Output of a DFT surrogate for possibly hypothetical materials (not simulated directly):

Ga₂GeRb (I4/mmm, no. 139) by ML-r2SCAN+rVV10 => bulk modulus K 34.0 GPa